ReSi on O-terminated diamond(110) by ML-DFT-r2SCAN -> interface energy -1.5 J/m²
SiGe(110)–NiSb interface by ML-DFT-r2SCAN -> interface energy 0.7 J/m²
O-terminated diamond(100)–Sr interface by ML-DFT-r2SCAN -> interface energy -4.7 J/m²
SiGe(100)–TaAl3 interface by ML-DFT-r2SCAN -> interface energy 1.2 J/m²